Estimated by a model fitted to DFT

* polar orthorhombic HfO2, single Ni interstitial with an extra Fe atom between lattice sites as its nearest neighbour: ML-predicted HSE06 binding energy associated with Fe_i(-2) + Ni_i(-2) → Fe_i–Ni_i(-4) 0.27 eV
* hexagonal GaN, complex of Cd at a Ga site and Ti in place of one Ga atom: estimated HSE06 charge-neutral pair binding energy 3.05 eV
* θ-Al2O3 in C2/m, single Ge atom replacing Al with substitutional Zn on the Al site as its nearest neighbour: ML-predicted HSE06 binding energy at E_F = the valence band's top -0.38 eV